ML-r2SCAN predicts that rhombohedral Sc4Sr3O9 [R3, #146] has an optical permittivity ε_opt of 4.10.